Estimates, from a fitted model

Table. ML-estimated bandgap [eV].
Bi0.27Sb1.73Se3 is 1.0
EuGaCuS3 is 2.2
Dy2SiCl2O4 is 6.2
Bi2Te2.66S0.34 is 0.23
Al0.7Ga0.3P is 2.4
ZrAg4Se4 is 1.4
Rb4Ga4P19 is 1.8
sodium antimonite is 2.8
K2GeMo3Se8 is 1.1
Ag0.5Ge0.85As0.15Pb1.75S4 is 1.8
TaIn6Si3Ag13S24 is 2.0
Rb4PbO4 is 2.3
Ni0.05Sn0.95Se2 is 1.1
Be4Sb2Cl3 is 2.3
CuGa0.14In0.86Te2 is 1.0
Re0.01MoSe1.99 is 1.4
SnZrTe3 is 0.32
NaBeAl3AsP3 is 1.9
RbTi2F7 is 5.9
FeMg0.7Zn0.3Mo3O8 is 1.1
Cu3As0.74Ge0.26S4 is 1.3
Be2Sn2P3N is 1.4
Cd0.06In0.94Te0.1As0.9 is 0.53
KRb3Ru2O8 is 1.6